ML estimates (not simulated directly):

When Ca3BaO4 in I4/mmm is calculated with ML-r²SCAN, the bulk elastic modulus is 100 GPa.
We ran ML-r2SCAN+rVV10 on a-B2O3-Al2O3 (34 mol% Al2O3, balance B2O3) (remark: a learned potential made the glass) and found that its gravimetric density is 2.23 g/cm3.
When As4Mo5O25 in No. 82 is calculated with ML-r2SCAN+U (remark: without LO-TO splitting), the highest optical phonon frequency at Γ is 1029 1/cm.
When a Ge-on-Si antisite (Ge_Si) in Ge2SiS4 in No. 14 is calculated with ML-r2SCAN+rVV10 with HSE06 band edges (remark: further charges may be stable), the (0/+) donor level above the valence band is 0.24 eV.